Surrogate-model predictions

{"formula": "Ga(010) on V2C(111) (ζ-Fe2N structure)", "xc": "estimated r²SCAN+rVV10", "remark": "this method has passed no lab check, and failed one on pairs that react", "work of separation [J/m²]": 3.06}
{"formula": "P63/mmc Dy(10-11) on Fm-3m VN(100)", "xc": "estimated r²SCAN+rVV10", "work of separation [J/m²]": 2.88}
{"formula": "hexagonal Pd₂Ge (112̄1) on fcc Pt (111)", "xc": "estimated r²SCAN+rVV10", "work of separation [J/m²]": 3.48}
{"formula": "cubic HoTl (110) on cubic SrTiO₃ (110)", "xc": "estimated r²SCAN+rVV10", "remark": "this method failed a lab check: work of separation", "work of separation [J/m²]": 2.22}
{"formula": "MoSi2-type OsAl₂ (001) on ε-ZnO₂H₂ (010)", "xc": "estimated r²SCAN+rVV10", "work of separation [J/m²]": 1.7}
{"formula": "Fd-3m ZrMo2(110) on Fm-3m VN(100)", "xc": "estimated r²SCAN+rVV10", "work of separation [J/m²]": 3.3}
{"formula": "trigonal Sc₂C (0001) on trigonal Mg₄Ta₂O₉ (0001)", "xc": "estimated r²SCAN+rVV10", "remark": "this method failed a lab check: work of separation", "work of separation [J/m²]": 0.9}
{"formula": "tetragonal CdZnTe₂ (100) [zincblende (110)] on cubic LuNiSb (110)", "xc": "estimated r²SCAN+rVV10", "work of separation [J/m²]": 1.68}
{"formula": "rhombohedral Bi₂Te₃ (0001) on monoclinic Cu₂SiS₃ (010)", "xc": "estimated r²SCAN+rVV10", "work of separation [J/m²]": 0.26}
{"formula": "P4/mcc NbTe4(100) on P63/mmc Co(10-10)", "xc": "estimated r²SCAN+rVV10", "work of separation [J/m²]": 1.57}
{"formula": "cubic CsAu (110) on monoclinic Lu₂WO₆ (001)", "xc": "estimated r²SCAN+rVV10", "work of separation [J/m²]": 0.87}
{"formula": "orthorhombic antiperovskite Ca₃AsN (100) on rhombohedral RbLaS₂ (101̄4)", "xc": "estimated r²SCAN+rVV10", "work of separation [J/m²]": 0.49}
{"formula": "α-Al (100) on rhombohedral RbSmS₂ (101̄1)", "xc": "estimated r²SCAN+rVV10", "remark": "this method failed a lab check: work of separation", "work of separation [J/m²]": 0.6}
{"formula": "I4/mcm Fe2B(101) on Cmcm TiSi2(001)", "xc": "estimated r²SCAN+rVV10", "work of separation [J/m²]": 3.69}
{"formula": "α-Pt₂Si (100) on B2 HoRh (110)", "xc": "estimated r²SCAN+rVV10", "work of separation [J/m²]": 3.4}
{"formula": "I41md NbAs(103) on Fm-3m Ca(100)", "xc": "estimated r²SCAN+rVV10", "work of separation [J/m²]": 1.91}
{"formula": "Ga (010) on a MoSi₂ (101) substrate", "xc": "estimated r²SCAN+rVV10", "remark": "this method has passed no lab check, and failed one on pairs that react", "work of separation [J/m²]": 2.34}
{"formula": "cubic NiMnSb (110) on cubic Ge (111)", "xc": "estimated r²SCAN+rVV10", "remark": "this method failed a lab check: work of separation", "work of separation [J/m²]": 1.78}
{"formula": "P42/mnm TaO2(100) on P42/mbc SeO2(100)", "xc": "estimated r²SCAN+rVV10", "remark": "this method failed a lab check: work of separation", "work of separation [J/m²]": 1.03}
{"formula": "tetragonal Zr₃Te (110) on rhombohedral NaHoS₂ (101̄4)", "xc": "estimated r²SCAN+rVV10", "remark": "this method failed a lab check: work of separation", "work of separation [J/m²]": 1.68}
{"formula": "hexagonal Zr (101̄1) on TaN (101̄0) [P6̄m2]", "xc": "estimated r²SCAN+rVV10", "work of separation [J/m²]": 3.86}
{"formula": "cubic LuMg (110) on hexagonal ZrB₂ (101̄1)", "xc": "estimated r²SCAN+rVV10", "work of separation [J/m²]": 3.08}
{"formula": "cubic ZrB₁₂ (111) on rhombohedral LaAlO₃ (0001)", "xc": "estimated r²SCAN+rVV10", "remark": "this method failed a lab check: work of separation", "work of separation [J/m²]": 1.15}
{"formula": "cubic AlP (110) on tetragonal CuGaS₂ (110)", "xc": "estimated r²SCAN+rVV10", "work of separation [J/m²]": 1.9}
{"formula": "cubic LaP (100) on cubic Ag₃PO₄ (100)", "xc": "estimated r²SCAN+rVV10", "work of separation [J/m²]": 1.85}
{"formula": "tetragonal AgAlSe₂ (101) on hexagonal InGaO₃ (112̄0)", "xc": "estimated r²SCAN+rVV10", "work of separation [J/m²]": 1.48}
{"formula": "Pm-3m LuMg(110) on R-3m Ba2NF(10-14)", "xc": "estimated r²SCAN+rVV10", "remark": "this method failed a lab check: work of separation", "work of separation [J/m²]": 1.12}
{"formula": "Fm-3m TiN(100) on Pm-3m Ni3Si(111)", "xc": "estimated r²SCAN+rVV10", "work of separation [J/m²]": 2.22}
{"formula": "tetragonal CuAl₂ (110) on rhombohedral TlBiS₂ (0001)", "xc": "estimated r²SCAN+rVV10", "remark": "this method failed a lab check: work of separation", "work of separation [J/m²]": 0.5}
{"formula": "Pnnm CuSe2(001) on Pnnm InS(101)", "xc": "estimated r²SCAN+rVV10", "remark": "this method failed a lab check: work of separation", "work of separation [J/m²]": 0.46}
{"formula": "L21 Co₂MnSn (110) on orthorhombic V₂C (110)", "xc": "estimated r²SCAN+rVV10", "work of separation [J/m²]": 4.26}
{"formula": "P6/mmm LaZn5(11-21) on P63/mmc TiSe(10-10)", "xc": "estimated r²SCAN+rVV10", "work of separation [J/m²]": 1.5}